Within ML-r²SCAN+rVV10, a neutral S vacancy in Mg2In4SeS7 (space group P-1) (S-rich) is found to have a defect formation energy of 2.56 eV.

A neutral Se vacancy in PaSe8 (space group I4/mmm, No. 139) (Se-rich limit) was studied in ML-r2SCAN meta-GGA, where its defect formation energy equals 0.17 eV.

Within ML-r2SCAN meta-GGA, a neutral Zn vacancy in Zn2Al2S5 (space group C2, No. 5) (Zn-rich limit) is found to have a defect formation energy of 4.20 eV.

A neutral Te vacancy in MgSnTe3 (space group R-3, No. 148) (Te-rich limit) was studied in ML-r2SCAN meta-GGA, where its defect formation energy equals 1.07 eV.

A neutral O vacancy in vanadium oxyhydroxide (space group Cmc2_1, No. 36) (O-rich limit) was studied in ML-r2SCAN meta-GGA, where its defect formation energy equals 4.41 eV.

Within ML-r2SCAN meta-GGA, a neutral Fe vacancy in Mn2FeRu (space group F-43m, No. 216) (Fe-rich limit) is found to have a defect formation energy of 1.02 eV.

A neutral F vacancy in Mg2Rh5FB2 (space group P4/mbm, No. 127) (F-rich limit) was studied in ML-r2SCAN meta-GGA, where its defect formation energy equals 3.37 eV.

Within ML-r²SCAN+rVV10, a neutral Nb vacancy in NaNb3O6 (space group Immm, No. 71) (Nb-rich limit) is found to have a defect formation energy of 2.35 eV.

Within ML-r2SCAN meta-GGA, a neutral N vacancy in Ba3Sc2N4 (space group C2/c, No. 15) (N-rich limit) is found to have a defect formation energy of 3.35 eV.

A neutral O vacancy in SrInVO5 (space group C2/c, No. 15) (O-rich limit) was studied in ML-r2SCAN meta-GGA, where its defect formation energy equals 3.72 eV.

A neutral Ta vacancy in ZrScTaNi5B2 (space group P4/mbm) (Ta-rich) was studied in ML-r2SCAN meta-GGA, where its defect formation energy equals 1.75 eV.

Within ML-r2SCAN meta-GGA, a neutral Ti vacancy in Ti16Zn7Ag2Mo4Ru2 (space group I4mm, No. 107) (Ti-rich limit) is found to have a defect formation energy of 1.34 eV.

Within ML-r2SCAN meta-GGA, a neutral Nb vacancy in niobium-germanium (space group P6_3/mmc, No. 194) (Nb-rich limit) is found to have a defect formation energy of 1.42 eV.

A neutral C vacancy in EuAg(CO3)F2 (space group Pbcm, No. 57) (C-rich limit) was studied in ML-r2SCAN meta-GGA, where its defect formation energy equals 5.67 eV.

A neutral O vacancy in CaSn(H2PO2)6 (space group I-4) (O-rich) was studied in ML-r²SCAN+rVV10, where its defect formation energy equals 3.43 eV.

A neutral S vacancy in Ce3CuS6 (space group Cmc21) (S-rich) was studied in ML-r²SCAN+rVV10, where its defect formation energy equals 1.62 eV.